Rough figures, taken from calculations and perturbed at random

wurtzite zinc oxide, Ag interstitial migration, charge state +1 by approximate r2SCAN -> migration barrier within the (0 0 1) plane 0.39 eV